Estimated by a model fitted to DFT

formula & symmetry & case & theory & remark & result \\
\hline
monoclinic zirconia & P2$_1$/c, #14 & Mo$_{\mathrm{Zr}}$-W$_{\mathrm{Zr}}$ pair & ML-predicted hybrid DFT (HSE06) & shallow levels aren't counted & charge-state transition level (+2/+1) referenced to the VBM 3.13 eV \\
diamond cubic Si & Fd-3m & Pd on Si's site next to interstitial Li & ML-estimated hybrid DFT (HSE06) & shallow levels aren't counted & charge-state transition level (0/-1) referenced to the VBM 0.92 eV \\